Approximate values from a learned model for real and hypothetical materials (not calculations)

We ran ML-r2SCAN+U on CaPuO2I in P21/m and found that its electron effective mass is 8 m_e. When BaHf(AsO4)2 in C2/m, #12 is calculated with ML-r²SCAN, the static dielectric constant is 13. When the AlGaAs (56.25% Al)/In0.0625Al0.8125Ga0.125As heterojunction grown on GaAs(001) is calculated with ML-HSE06+SOC (remark: this method failed a lab check), the electron barrier from the first layer into the second is -0.2 eV. We ran ML-r2SCAN with HSE06 band edges on selenium-site nitrogen in Li2AlGaSe2S2 in I2_12_12_1, #24 (remark: further charges may be stable) and found that its transition level above valence band (0/-1) is 1.1 eV. We ran ML-r²SCAN on Ca12Al14Se33 in I-4 and found that its electron effective mass is 0.5 m_e. When amorphous Si0.59La0.34Y0.07O0.897N0.598 is calculated with ML-r²SCAN (remark: a learned potential made the glass), the formation energy is -2.5 eV/atom. We ran ML-r²SCAN on amorphous Mo60B28Al12 (remark: a learned potential made the glass) and found that its density is 8.2 g/cm³. We ran ML-r2SCAN+rVV10 with HSE06 band edges on the cubic AgCl(110)/cubic Xe(110) heterojunction and found that its valence offset (film less substrate) is 1.9 eV. We ran ML-r2SCAN+rVV10 with HSE06 band edges on P3221 SiO2(10-10) on R-3c Al6Ge5(10-11) and found that its valence offset (film less substrate) is -4.6 eV. We ran ML-r2SCAN+rVV10 with HSE06 band edges on P4/mmm FePt(100) on Fd-3m Si(100) (remark: this method failed a lab check) and found that its electron barrier is 0.6 eV. We ran ML-r2SCAN+U and HSE06 on Cs2U3WO12 in C2/m and found that its static dielectric constant is 20. We ran ML-r2SCAN+rVV10 on amorphous 84.7SiO2-13.3GeO2-2Al2O3 (mol%) (remark: a learned potential made the glass) and found that its formation energy is -2.8 eV/atom. When Pr8O7Br8 in P-4m2, #115 is calculated with ML-r²SCAN, the electronic permittivity by r2SCAN is 4.7. When zinc-site gadolinium in ordered Mg0.125Zn0.875Se in F-43m, #216 is calculated with ML-HSE (remark: further charges may be stable; 4f levels left out), the transition level above valence band (+1/0) is 2.5 eV. We ran ML-r²SCAN on KCaSeCl (0 3 1) in Pnma, #62 and found that its ionization potential is 4.7 eV. We ran ML-r2SCAN+rVV10 on amorphous Te56Nb39Si5 oxide (remark: a learned potential made the glass) and found that its Young's modulus is 56 GPa.